Estimates, from a fitted model

Columns: ML-estimated energy gap [electronvolts]; ML-estimated Debye temperature θ_D [K]; ML-estimated atomic volume [Å³ per atom]; ML-estimated shear modulus μ [GPa]; ML-estimated formation enthalpy [eV atom⁻¹]
Mn1 O6 S1 Sr2, 4.6 399 13.02 40.2 -2.60
CaSi0.1Ge0.9O3, 4.9 580 11.79 73 -2.73
O23 Si6 Ti3 Zn3, 4.4 594 11.99 60 -2.89
Hg2 In1 Na1 Te4 (I-42m, no. 121), 0.8 127 33.3 9.4 -0.41
Zn0.08Cd0.92F2, 6.8 316 12.86 30.7 -2.44
Fe1 P2 Te1, 0.38 384 17.74 67 -0.30
Cd1 Ge1 Pb1 S4 (Ama2, no. 40), 2.3 208 24.1 17.9 -0.56
B4 Br1 Cl3 O4, 6.5 225 19.04 8.1 -1.83